Estimates, from a fitted model

Columns: ML-estimated elastic constant C13 [GPa]; ML-estimated thermal conductivity [W/(m K)]
Mg0.99Mn0.01O2H2 8 15.7
NdRhO5 67 2.69
ClO3 5.6 2.17
F2 2.7 2.33
K3PbF5 17 1.20
Hf0.7Er0.3 49 14.4
Mn0.98Mg0.01Ca0.008Sr0.002CO3 75 3.90
WMo2 180 137
CaPt3 130 34.4
Al0.61Sc0.39N 130 11.0
EuCo2Mn2C 69 4.64
K3Cr3Os2S10 23 1.88
V0.04Ga0.96S 15 7.3
Sm0.4Ce0.6 14 6.9
BaPr2CuO5 77 2.00
ScRu2Si2 120 20.7